Machine-learning estimates for materials that may not exist

[ML-DFT (r2SCAN)] cubic Ba3Rh4Ti4 [I-43m]: Fermi-level density of states = 0.82 per eV per atom
[ML-DFT (r2SCAN)] orthorhombic Sc7Fe2Sn [Pmmn]: Fermi-level density of states = 0.593 per eV per atom
[ML-DFT (r2SCAN)] orthorhombic Ba6Pd5As [Immm]: Fermi-level density of states = 0.422 per eV per atom
[ML-DFT (r2SCAN)] tetragonal ScNi4SbP2 [P4/mmm]: Fermi-level density of states = 0.571 per eV per atom